According to ML-r2SCAN meta-GGA, SrRu2Si2 (I4/mmm, #139) has a plasma frequency of 3.0 eV. According to ML-r²SCAN+rVV10, Ge and Sc on each other's sites in ScGeSe3 (P-31m, #162) (charge: 0) has a swap energy ΔE_swap for two nearby atoms of 2.1 eV.